Neural-network predictions (not simulated directly).

Calculations on ScPt5Sb (P4/mmm, no. 123) with ML-r²SCAN yield an ε_2 at 1 eV excluding the intraband (Drude) term of 30.6.

With ML-r²SCAN, we obtain for MgHfNiCu (F-43m, no. 216) a plasmonic quality factor −ε_1/ε_2 at 633 nm of 0.09.

With ML-r²SCAN, we obtain for Gd2GaSbO7 (Imma, no. 74) an I_IR of the strongest band of 1435 km/mol.

Calculations on Ca3AuZn (C2/m, no. 12) with ML-r²SCAN yield an ε_2 at 3 eV excluding the intraband (Drude) term of 2.68.